Estimated by a model fitted to DFT

compound	symmetry	case	functional	remark	result
GaAs	F-43m	mobile interstitial C in charge state -2, zinc-blende	surrogate HSE06	-	kinetic barrier to long-range diffusion 1.12 eV
diamond cubic Si	-	nearest-neighbour pair of an interstitial Na atom and a single Lu atom replacing Si	ML-predicted HSE06	-	complex binding energy for total charge +1 0.39 eV
2H-WSe2	-	substitutional Si on the Se site in the first coordination shell of an extra Mn atom between lattice sites	ML-HSE06	shallow levels aren't counted	+1/0 level, VBM-referenced 1.16 eV
β-Ga2O3	-	-1 state of H on interstitial sites	estimated r2SCAN	-	energy barrier for diffusion (excluding formation) 1.03 eV